Predictions of a model fitted to DFT for real and hypothetical materials (not first-principles results)

- amorphous titanium aluminum silicon oxynitride (Al/(Ti+Al+Si) = 0.33, Si/(Ti+Al+Si) = 0.32, N/(N+O) = 0.24): ML-HSE06 (remark: a learned potential made the glass) predicted bandgap with tail states 3.2 eV
- amorphous Si0.66Y0.18Ta0.16O1.99: ML-HSE06 (remark: a learned potential made the glass) predicted bandgap with tail states 5.3 eV
- amorphous silicon yttrium oxynitride (Y/(Si+Y) = 0.33, N/(N+O) = 0.07): ML-r2SCAN (remark: a learned potential made the glass) predicted bandgap with tail states 4.1 eV
- amorphous Mn88Y12 oxide: ML-r2SCAN (remark: a learned potential made the glass) predicted bandgap with tail states 2.2 eV
- amorphous Ta0.5La0.5O2: ML-HSE06 (remark: a learned potential made the glass) predicted bandgap with tail states 5.0 eV
- amorphous Si0.63Al0.37O1.81: ML-HSE06 (remark: a learned potential made the glass) predicted bandgap with tail states 5.9 eV
- amorphous Ge0.09Si0.18Te0.63Se0.1: ML-r2SCAN+D3 (remark: a learned potential made the glass) predicted bandgap without tail states 1.2 eV
- amorphous As0.17Te0.2S0.63: ML-HSE06 (remark: a learned potential made the glass) predicted bandgap without tail states 2.0 eV
- amorphous lanthanum silicon yttrium oxynitride (Si/(La+Si+Y) = 0.4, Y/(La+Si+Y) = 0.12, N/(N+O) = 0.11): ML-r2SCAN (remark: a learned potential made the glass) predicted bandgap with tail states 3.7 eV
- amorphous Sc0.49Si0.47Al0.04O1.73: ML-HSE06 (remark: a learned potential made the glass) predicted bandgap with tail states 5.5 eV
- amorphous Sr0.51Si0.33Ta0.16O1.57: ML-r2SCAN (remark: a learned potential made the glass) predicted bandgap with tail states 4.1 eV
- amorphous Si55Y25Sc12Al8 oxide: ML-HSE06 (remark: a learned potential made the glass) predicted bandgap with tail states 5.8 eV
- amorphous silicon aluminum yttrium oxynitride (Al/(Si+Al+Y) = 0.29, Y/(Si+Al+Y) = 0.06, N/(N+O) = 0.26): ML-HSE06 (remark: a learned potential made the glass) predicted bandgap with tail states 4.7 eV
- amorphous Te72Ti28 oxide: ML-HSE06 (remark: a learned potential made the glass) predicted bandgap with tail states 3.4 eV
- amorphous Sc40Si32Ti28 oxide: ML-r2SCAN (remark: a learned potential made the glass) predicted bandgap with tail states 3.3 eV
- amorphous Si0.17Te0.83: ML-r2SCAN+D3 (remark: a learned potential made the glass) predicted bandgap without tail states 1.1 eV
- amorphous Si0.09As0.28Te0.1Se0.53: ML-HSE06 (remark: a learned potential made the glass) predicted bandgap without tail states 2.2 eV
- amorphous Al0.42Mg0.33Si0.17Sc0.08O1.42: ML-r2SCAN (remark: a learned potential made the glass) predicted bandgap with tail states 4.1 eV
- amorphous silicon aluminum lanthanum oxynitride (Al/(Si+Al+La) = 0.41, La/(Si+Al+La) = 0.09, N/(N+O) = 0.4): ML-r2SCAN (remark: a learned potential made the glass) predicted bandgap with tail states 3.2 eV
- amorphous Si0.75Mg0.25O1.75: ML-r2SCAN (remark: a learned potential made the glass) predicted bandgap with tail states 4.5 eV
- amorphous As52Al32Sc16 oxide: ML-HSE06 (remark: a learned potential made the glass) predicted bandgap with tail states 4.9 eV
- amorphous Si67Ta25Mo8 oxynitride with 39% N: ML-HSE06 (remark: a learned potential made the glass) predicted bandgap with tail states 3.1 eV
- amorphous Si0.62Ta0.32Y0.06O2.13: ML-HSE06 (remark: a learned potential made the glass) predicted bandgap with tail states 5.2 eV
- amorphous As0.16Se0.84: ML-r2SCAN+D3 (remark: a learned potential made the glass) predicted bandgap without tail states 1.6 eV
- amorphous Se98La2 oxynitride with 6% N: ML-HSE06 (remark: a learned potential made the glass) predicted bandgap with tail states 3.9 eV
- amorphous Ge0.13Si0.09Sb0.1Se0.68: ML-HSE06 (remark: a learned potential made the glass) predicted bandgap without tail states 2.4 eV
- amorphous silicon tantalum magnesium oxynitride (Ta/(Si+Ta+Mg) = 0.35, Mg/(Si+Ta+Mg) = 0.09, N/(N+O) = 0.3): ML-r2SCAN (remark: a learned potential made the glass) predicted bandgap with tail states 2.6 eV
- amorphous Ge20As38Te42: ML-r2SCAN+D3 (remark: a learned potential made the glass) predicted bandgap without tail states 1.1 eV
- amorphous silicon yttrium magnesium oxynitride (Y/(Si+Y+Mg) = 0.31, Mg/(Si+Y+Mg) = 0.21, N/(N+O) = 0.36): ML-HSE06 (remark: a learned potential made the glass) predicted bandgap with tail states 4.2 eV
- amorphous Ga10Se90: ML-HSE06 (remark: a learned potential made the glass) predicted bandgap without tail states 2.0 eV
- amorphous As15Sb11Se38Te36: ML-HSE06 (remark: a learned potential made the glass) predicted bandgap without tail states 1.5 eV
- amorphous Ga0.12Ge0.07Te0.67S0.14: ML-r2SCAN+D3 (remark: a learned potential made the glass) predicted bandgap without tail states 1.0 eV